* zirconium oxide (ZrO2) (space group P4_2/mnm), O vacancy migration, path: the easiest: ML-r2SCAN on a learned potential's paths activation barrier for hopping 1.1 eV
* SrTa2Sb2O9 (space group Cc), O migration by the vacancy mechanism, charge: -2, path: the easiest: ML-r2SCAN on a learned potential's paths activation barrier for hopping 0.7 eV